Rough figures, taken from calculations and perturbed at random

Q: What does approximate HSE06 give for interstitial H with an extra O atom between lattice sites as its nearest neighbour in baddeleyite-type HfO2?
A: The energy released by the reaction H_i(+1) + O_i(-2) → H_i–O_i(-1) is 0.86 eV.